Surrogate-model predictions

crystal	symmetry	case	theory	remark	result
hafnia (HfO2)	Pca2_1	pair made of a lutetium substitutional on hafnium and a scandium substitutional on hafnium	ML-estimated hybrid DFT (HSE06)	shallow levels aren't counted	(0/2-) level relative to the valence band maximum 1.13 eV
SiC	P63mc	Au migration by the vacancy mechanism, 4H, on Si's site, paired with a vacancy of Si, charge +1	ML-estimated hybrid DFT (HSE06)	-	migration barrier 4.88 eV